Approximate values from a learned model (not first-principles results)

ML-HSE run on monoclinic Pb2CdO2Br2 (space group #12) finished: high-frequency dielectric constant ε∞ = 4.82
ML-HSE run on monoclinic Nd2ZnO4 (space group #12) finished: high-frequency dielectric constant ε∞ = 3.76
ML-HSE run on orthorhombic Cs10Ti3Ge2P18 (space group #31) finished: high-frequency dielectric constant ε∞ = 5.44
ML-r²SCAN run on orthorhombic Ra3WO5I2 (space group #63) finished: high-frequency dielectric constant ε∞ = 3.64
ML-HSE run on triclinic Li3NiFe4O8 (space group #1) finished: high-frequency dielectric constant ε∞ = 5.29
ML-HSE run on monoclinic NaSn(HPO4)F (space group #14) finished: high-frequency dielectric constant ε∞ = 2.87
ML-HSE run on monoclinic Ba2Cu2ThTe5 (space group #12) finished: high-frequency dielectric constant ε∞ = 7.94
ML-r²SCAN run on triclinic Ca10(O2)(AsO4)6 (space group #1) finished: r2SCAN high-frequency relative permittivity = 3.04
ML-r²SCAN run on triclinic Sr6Ca2MnCo3Se3S9 (space group #2) finished: r2SCAN high-frequency relative permittivity = 6.41
ML-r²SCAN run on FrSc2BeF9 (space group Fdd2) finished: high-frequency dielectric constant ε∞ = 2.18
ML-r²SCAN run on CdTi2O5 (space group Pbam) finished: r2SCAN high-frequency relative permittivity = 5.53
ML-HSE run on rhombohedral InAsSe3 (space group #160) finished: high-frequency dielectric constant ε∞ = 14.3
ML-HSE run on GaBAs2O6 (space group P-1) finished: high-frequency dielectric constant ε∞ = 3.06
ML-HSE run on orthorhombic PbCa5O7F3 (space group #36) finished: high-frequency dielectric constant ε∞ = 3.20
ML-r²SCAN run on NaSb(WO4)2 (space group R-3) finished: r2SCAN high-frequency relative permittivity = 3.86
ML-HSE run on monoclinic Sr3Hg6GeCl6O8 (space group #4) finished: high-frequency dielectric constant ε∞ = 3.70
ML-HSE run on Ca2Tl3InGe2P2O14 (space group Pc) finished: high-frequency dielectric constant ε∞ = 3.33
ML-r²SCAN run on Au2P7 (space group C2/m) finished: high-frequency dielectric constant ε∞ = 14.4
ML-HSEsol run on tetragonal Li2Ti3Pd2LaIn3 (space group #119) finished: high-frequency dielectric constant ε∞ = 21.6
ML-PBE0 run on monoclinic Rh2PtO5 (space group #15) finished: high-frequency dielectric constant ε∞ = 9.5
ML-r²SCAN run on orthorhombic BaTa2O6 (space group #55) finished: r2SCAN high-frequency relative permittivity = 4.51
ML-r²SCAN run on cubic MgGeBiAsO7 (space group #227) finished: high-frequency dielectric constant ε∞ = 4.69
ML-r²SCAN run on tetragonal HgIn2S4 (space group #82) finished: high-frequency dielectric constant ε∞ = 6.19
ML-HSE run on orthorhombic CsBaAsS4 (space group #62) finished: high-frequency dielectric constant ε∞ = 3.99
ML-r²SCAN run on MgSc2S4 thiospinel finished: r2SCAN high-frequency relative permittivity = 5.69
ML-HSE run on NaCaAlF6·H2O (space group P21/c) finished: high-frequency dielectric constant ε∞ = 1.97
ML-r²SCAN and r²SCAN+rVV10 run on orthorhombic InBiS3 (space group #36) finished: high-frequency dielectric constant ε∞ = 8.5
ML-HSE06, on the structure from r²SCAN run on monoclinic DyNbO4 (space group #14) finished: high-frequency dielectric constant ε∞ = 4.62
ML-r²SCAN run on Rb4CrS4 (space group P42/nmc) finished: r2SCAN high-frequency relative permittivity = 3.59
ML-r²SCAN run on tetragonal Na2Si2O5 (space group #87) finished: high-frequency dielectric constant ε∞ = 2.24
ML-r²SCAN run on orthorhombic Sr3SiAs4 (space group #62) finished: r2SCAN high-frequency relative permittivity = 9.7
ML-r²SCAN+U and HSE06 run on monoclinic Ac2FeGaO6 (space group #14) finished: high-frequency dielectric constant ε∞ = 4.72